| Crystal | Space group | Case | Theory | Remark | Result |
|---|---|---|---|---|---|
| Zr on H-terminated diamond(110) | - | - | ML-r²SCAN with HSE06 band edges | this method failed a lab check | Schottky barrier Φn 4.6 eV |
| Ca6IrAu | Pm-3 | (312) surface | ML-r2SCAN meta-GGA | - | specific surface energy 0.6 J m-2 |